Estimates for ideal, clean interfaces

ML-estimated r2SCAN+rVV10 predicts that the Pd2Ge(11-21) [P-62m]/BeSiN2(100) [Pna21] interface (remark: this method failed a lab check: work of separation) has a work of separation of 2.3 J m-2.

ML-estimated r2SCAN+rVV10 predicts that the NiGe(101) [Pnma]/ScSi(010) [Cmcm] interface has a work of separation of 2.75 J m-2.

ML-estimated r2SCAN+rVV10 gives the interface between V(110) and LaPO4(010) (remark: this method failed a lab check: a work of adhesion's change between two substrates) a work of separation of 0.97 J m-2.

ML-estimated r2SCAN+rVV10 predicts that the CaIn2P2(0001) [P63/mmc]/ZnSe(111)B [F-43m] interface has a work of separation of 1.08 J m-2.